Approximate values from a learned model for possibly hypothetical materials:

With ML-r²SCAN+U, we obtain for Mn₄H₁₇P₉O₂₃ in P1 a separation between the lowest conduction band and the next one of the same spin of 0.04 eV.
With ML-r²SCAN+U and PBEsol+U, we obtain for Sr₃ZrMo₂O₉ in C2 an absolute hydrostatic piezoelectric constant dh of 1.08 pC/N.